Estimates for ideal, clean interfaces

compound; method; remark; ideal work of separation [J m-2]
Al3Sc(111)/ZrN(001) (rock salt structure) stack; surrogate r²SCAN+rVV10; this method has passed no lab check, and failed one on pairs that react; 1.8
C15 LuIr2(100) on a tetragonal Cr5B3(001) substrate; surrogate r²SCAN+rVV10; -; 5.1